Rough figures, taken from calculations and perturbed at random

approximate HSE gives a Sn–H defect pair (Sn(Si)–H(i)) in alpha-quartz silica a charge-state transition level (0/+) referenced to the VBM of 4.39 eV.
approximate HSE gives a Mg–vacancy defect pair (Mg(Si)–V(Si)) in 4H-silicon carbide (No. 186) (remark: Mg_Si–v_Si(-1) can rearrange into a lower defect; the host may rearrange around Mg_Si–v_Si(-1); Mg_Si–v_Si(-2) can rearrange into a lower defect; Mg_Si–v_Si can rearrange into a lower defect) a charge-state transition level (2−/−) referenced to the VBM of 1.93 eV.
approximate HSE predicts that a Zn–vacancy defect pair (Zn(Ga)–V(O)) in monoclinic gallium oxide has a charge-state transition level (−/+) referenced to the VBM of 2.98 eV.
approximate HSE predicts that a B antisite on the N site (B(N)) in h-boron nitride (remark: B_N(+1) may not be converged) has a charge-state transition level (0/+) referenced to the VBM of 0.51 eV.
approximate HSE predicts that a Mg–Ta defect pair (Mg(Zr)–Ta(Zr)) in monoclinic zirconia (No. 14) (remark: the host may rearrange around Mg_Zr–Ta_Zr(+1)) has a charge-state transition level (−/+) referenced to the VBM of 1.49 eV.
approximate HSE gives a Zn–Zn defect pair (Zn(Al)–Zn(Al)) in corundum (alumina) a charge-state transition level (2−/−) referenced to the VBM of 2.25 eV.
approximate HSE gives a vacancy–H defect pair (V(Si)–H(i)) in hafnon (hafnium silicate) (remark: the host may rearrange around v_Si–H_i(0)) a charge-state transition level (3−/0) referenced to the VBM of 3.12 eV.
approximate HSE gives a Cd–vacancy defect pair (Cd(In)–V(P)) in zinc-blende indium phosphide a charge-state transition level (0/2+) referenced to the VBM of 0.25 eV.